| Crystal | Symmetry | System | Functional | Remark | Result |
|---|---|---|---|---|---|
| zircon-type ZrSiO4 | - | native Si interstitial (Si(i)), under the most favorable growth conditions for the defect | ML-r²SCAN with HSE06 band edges | further charges may be stable | defect formation energy at the valence band maximum (q = +2) -1.8 eV |
| Ga0.75In0.25As–In0.5Ga0.5As0.625Sb0.375 heterointerface (substrate: InP(001)) | - | - | ML-HSE06 + SOC | - | estimated E_g(In0.25Ga0.75As) 0.6 eV |
| Ni3N2 | Ibam | - | ML-r²SCAN | - | crystallographic density D_x 7.0 g/cm^3 |
| intermetallic VZn4Ga5 | P4/mmm | - | ML-r²SCAN | - | universal anisotropy index (5G_V/G_R + K_V/K_R − 6) 1.0 |
| Mg4Te3S | R-3 | - | ML-r²SCAN | - | valence-band separation E_v1 − E_v2 0.01 eV |
| InYVF6 | P312 | - | ML-r²SCAN+U shifted to the HSE06 gap | - | lowest photon energy with direct absorption coefficient α_dir ≥ 10 μm⁻¹ 5.2 eV |
| hafnium gold phosphide Hf2AuP | P21/m | - | ML-r²SCAN | - | longitudinal wave speed c_L 4.4 km s⁻¹ |
| ruthenium silver tin sulfide RuAg2SnS4 | I222 | - | ML-r²SCAN | - | vibrational free energy at 298 K -24 meV/atom |
| FeCa3CNCl2 | Pnma | at a temperature of 300 K | ML-r²SCAN | - | percentage of lattice thermal conductivity from wave-like tunnelling 9 |
| Pt2Ru3In8V6Al12Mn9 | I4mm | - | ML-r²SCAN | - | maximum magnetic moment on an individual atom 3.5 μ_B |
| intermetallic ZrNb | P21/m | - | ML-r²SCAN | - | 13 component of the elastic stiffness tensor in Voigt notation 96 GPa |
| Zr2TaSe4 | C2/m | - | ML-r²SCAN | - | ρλ along the worst axis 62 ×10⁻¹⁶ Ω m² |
| Ag3ZnMn2Ba3F18 | C2 | - | ML-r²SCAN | - | bandwidth of spin-wave excitations 9 meV |
| Co2GaCdTa2LiAs2 | P-1 | - | ML-r²SCAN+rVV10 and r²SCAN | - | mean energy of the longitudinal polar phonons 29 meV |
| Fm-3m HfN (100)/Fm-3m Co2MnAl (100) stack | - | - | ML-r²SCAN+rVV10 | - | ΔΦ (HfN relative to Co2MnAl) -2.1 eV |
| HfCo2Sn2 | I4/mmm | - | ML-r²SCAN | - | imaginary dielectric function ε_2 (interband only) at 2 eV 17 |
| intermetallic Y3Pd2 | C2/c | - | ML-r²SCAN | - | largest principal plasma frequency 2.5 eV |
| CaSiO3 | R-3c | - | ML-r²SCAN shifted to the HSE06 gap | - | index of refraction at 589 nm for light polarized perpendicular to the c-axis 1.8 |
| CuNb2AgO2Se2 | P-4m2 | - | ML-r²SCAN | - | pressure coefficient of the band gap dE_g/dP 12 meV/GPa |
| intermetallic Zr2RuPtBi2 | I-42d | - | ML-r²SCAN | - | refractive index anisotropy (Δn) 0.01 |
| P4/mbm V3B2 (100) deposited on Fddd Sc2S3 (001) | - | - | ML-r²SCAN+rVV10 with HSE06 band edges | this method failed a lab check | hole Schottky barrier 1.7 eV |
| Ca2YSbO6 | Cmm2 | at 300 K | ML-r²SCAN | - | median phonon mean free path for heat conduction 9 nm |
| scandium bismuth telluride Sc5Bi2Te2 | Cmce | - | ML-r²SCAN | - | crystallographic density D_x 6.6 g/cm^3 |
| rubidium sodium aluminum fluoride RbNaAlF5 | C2/c | - | ML-r²SCAN shifted to the HSE06 gap | - | direct optical absorption coefficient α at λ = 589 nm 0 per μm |